# Properties predicted by machine learning for possibly hypothetical materials (not calculations)

## amorphous W₀.₂₂Sb₀.₃Te₀.₂₄S₀.₂₄
ML-r²SCAN+rVV10 results
remark: a learned potential made the glass
density: 6.62 g/cm³

## amorphous Si₀.₆₅Na₀.₂₉B₀.₀₆O₁.₅₃₅
ML-r²SCAN+rVV10 results
remark: a learned potential made the glass
density: 2.29 g/cm³

## amorphous silicon calcium yttrium oxynitride (Ca/(Si+Ca+Y) = 0.21, Y/(Si+Ca+Y) = 0.12, N/(N+O) = 0.58)
ML-r²SCAN+rVV10 results
remark: a learned potential made the glass
density: 3.22 g/cm³

## amorphous B45Hf34La21 oxide
ML-r²SCAN+rVV10 results
remark: a learned potential made the glass
density: 5.95 g/cm³

## amorphous In₀.₇₉Sn₀.₁₅Ge₀.₀₆O₁.₆
ML-r²SCAN+rVV10 results
remark: a learned potential made the glass
density: 6.72 g/cm³

## amorphous Zr51Si31La18 oxide
ML-r²SCAN+rVV10 results
remark: a learned potential made the glass
density: 4.74 g/cm³

## amorphous Ge₀.₂₇Te₀.₃₃S₀.₄
ML-r²SCAN+rVV10 results
remark: a learned potential made the glass
density: 4.01 g/cm³

## amorphous In₀.₆₈Si₀.₃₂O₁.₆₆
ML-r²SCAN+rVV10 results
remark: a learned potential made the glass
density: 5.46 g/cm³

## amorphous Sr₀.₆₉La₀.₂B₀.₁₁O₁.₁₅₅
ML-r²SCAN+rVV10 results
remark: a learned potential made the glass
density: 4.72 g/cm³

## amorphous As₀.₄₄Te₀.₂Se₀.₃₆
ML-r²SCAN+rVV10 results
remark: a learned potential made the glass
density: 4.78 g/cm³

## amorphous Nb53Co42Ge5 oxide
ML-r²SCAN+rVV10 results
remark: a learned potential made the glass
density: 4.69 g/cm³

## amorphous Ba52Al29Ni19 oxide
ML-r²SCAN+rVV10 results
remark: a learned potential made the glass
density: 4.93 g/cm³

## amorphous Ge31Sb11Te51Se7
ML-r²SCAN+rVV10 results
remark: a learned potential made the glass
density: 5.50 g/cm³

## amorphous Ge₀.₁₈Sb₀.₂₉Te₀.₃₃S₀.₂
ML-r²SCAN+rVV10 results
remark: a learned potential made the glass
density: 5.18 g/cm³

## amorphous Ni₀.₇₈Ca₀.₁₉Ir₀.₀₃
ML-DFT (r2SCAN) results
remark: a learned potential made the glass
density: 6.93 g/cm³

## amorphous Sn₀.₄₉W₀.₃₅Ga₀.₁₆O₂.₂₇
ML-r²SCAN+rVV10 results
remark: a learned potential made the glass
density: 6.17 g/cm³

## amorphous Hf55K32Al13 oxynitride with 17% N
ML-r²SCAN+rVV10 results
remark: a learned potential made the glass
density: 6.78 g/cm³

## amorphous In₀.₀₃Sb₀.₁₂Se₀.₈₅
ML-r²SCAN+rVV10 results
remark: a learned potential made the glass
density: 4.63 g/cm³

## amorphous Te₀.₆₂Pb₀.₃₈O₁.₆₂
ML-r²SCAN+rVV10 results
remark: a learned potential made the glass
density: 6.60 g/cm³

## Ga12Ge10W7.6Mg4.8O65.6 glass
ML-r²SCAN+rVV10 results
remark: a learned potential made the glass
density: 4.89 g/cm³

## amorphous Al₀.₄₅Hf₀.₃₉Zr₀.₁₆O₁.₇₇₅
ML-r²SCAN+rVV10 results
remark: a learned potential made the glass
density: 6.43 g/cm³

## amorphous Si71Fe19Y10 oxide
ML-r²SCAN+rVV10 results
remark: a learned potential made the glass
density: 2.90 g/cm³

## amorphous Ba65Sb30Sn5 oxide
ML-r²SCAN+rVV10 results
remark: a learned potential made the glass
density: 5.52 g/cm³

## amorphous Ga46Se47Zn7 oxide
ML-r²SCAN+rVV10 results
remark: a learned potential made the glass
density: 4.41 g/cm³